# Learned estimates of DFT results for materials that may not exist (not first-principles results)

ML-r2SCAN+rVV10 run on film of orthorhombic TiB (001) on hexagonal Tb (10-11) (remark: this method failed a lab check) finished: work of separation = 3.32 J/m²
ML-r2SCAN with HSE06 band edges run on TiH2 on ZnSe(001) (remark: this method failed a lab check) finished: electron barrier = 0.82 eV